Rough figures, taken from calculations and perturbed at random

crystal & symmetry & system & theory & remark & result \\
\hline
zinc-blende ZnSe & F-43m & Cl on Se's site next to In on Zn's site & approximate hybrid DFT (HSE06) & - & pairing energy for Cl_{Se}⁺ + In_{Zn}⁺ + 2 e⁻ ⇌ (Cl_{Se}–In_{Zn})⁰ (positive if bound) 0.97 eV \\
baddeleyite (ZrO₂) & - & defect pair of scandium incorporated on the zirconium sublattice and scandium incorporated on the zirconium sublattice & approximate hybrid DFT (HSE06) & the host may rearrange around Sc_Zr(+1) & pairing energy for Fermi level at the host's own trapped hole's level (positive if bound) 0.75 eV \\
monoclinic HfO2 & P21/c & C on O's site next to interstitial H & approximate hybrid DFT (HSE06) & C_O–H_i(+5) may not be converged & pairing energy for C_{O}⁴⁺ + Hᵢ⁺ ⇌ (C_{O}–Hᵢ)⁵⁺ (positive if bound) -0.43 eV \\
HfSiO₄ & I4₁/amd & defect pair of an interstitial hydrogen atom and a silicon monovacancy & approximate hybrid DFT (HSE06) & the host may rearrange around v_Si–H_i(0); v_Si(0) can rearrange into a lower defect; v_Si can rearrange into a lower defect & pairing energy for neutral defects (positive if bound) 6.68 eV \\
quartz (SiO₂) & P3₂21 & defect pair of sulfur incorporated on the oxygen sublattice and carbon incorporated on the oxygen sublattice & approximate hybrid DFT (HSE06) & - & pairing energy for Fermi energy at mid-gap (positive if bound) 0.69 eV \\
monoclinic Ga₂O₃ & - & defect pair of lithium incorporated on the gallium sublattice and fluorine incorporated on the oxygen sublattice & approximate hybrid DFT (HSE06) & - & pairing energy for Fermi level at the host's own trapped hole's level (positive if bound) 0.37 eV \\
zinc-blende GaP & F-43m & Si on Ga's site next to Zn on Ga's site & approximate hybrid DFT (HSE06) & - & pairing energy for Fermi energy at mid-gap (positive if bound) 0.62 eV \\
diamond (C) & - & defect pair of tin on a lattice site and magnesium on a lattice site & approximate hybrid DFT (HSE06) & - & pairing energy for Fermi energy at mid-gap (positive if bound) 4.96 eV \\
rutile SnO₂ & P4₂/mnm & defect pair of nitrogen incorporated on the oxygen sublattice and gallium incorporated on the tin sublattice & approximate hybrid DFT (HSE06) & - & pairing energy for Fermi energy at the conduction band edge (positive if bound) -0.7 eV \\
bixbyite Y₂O₃ & - & defect pair of hafnium incorporated on the yttrium sublattice and hafnium incorporated on the yttrium sublattice & approximate hybrid DFT (HSE06) & - & pairing energy for Hf_{Y}⁻ + Hf_{Y}⁰ ⇌ (Hf_{Y}–Hf_{Y})⁻ (positive if bound) 0.36 eV \\
hexagonal La2O3 & P-3m1 & interstitial O next to interstitial O & approximate hybrid DFT (HSE06) & - & pairing energy for neutral defects (positive if bound) -0.97 eV \\
GaN & - & defect pair of silicon incorporated on the gallium sublattice and silicon incorporated on the gallium sublattice & approximate hybrid DFT (HSE06) & - & pairing energy for Fermi energy at the conduction band edge (positive if bound) -0.39 eV \\
HfZrO₄ & Pc & defect pair of strontium incorporated on the hafnium sublattice and lanthanum incorporated on the hafnium sublattice, atomically ordered alloy & approximate hybrid DFT (HSE06) & - & pairing energy for La_{Hf}⁻ + Sr_{Hf}²⁻ ⇌ (La_{Hf}–Sr_{Hf})³⁻ (positive if bound) -0.73 eV \\
zinc-blende GaAs & F-43m & Sn on Ga's site next to interstitial H & approximate hybrid DFT (HSE06) & - & pairing energy for Sn_{Ga}⁺ + Hᵢ⁻ ⇌ (Sn_{Ga}–Hᵢ)⁰ (positive if bound) 0.88 eV \\
diamond-cubic Ge & Fd-3m & C on Ge's site next to P on Ge's site & approximate hybrid DFT (HSE06) & - & pairing energy for neutral defects (positive if bound) -0.12 eV \\
ZnO & - & defect pair of a zinc monovacancy and a zinc monovacancy & approximate hybrid DFT (HSE06) & the host may rearrange around v_Zn–v_Zn(0) & pairing energy for V_{Zn}⁰ + V_{Zn}⁰ ⇌ (V_{Zn}–V_{Zn})⁰ (positive if bound) 1.57 eV \\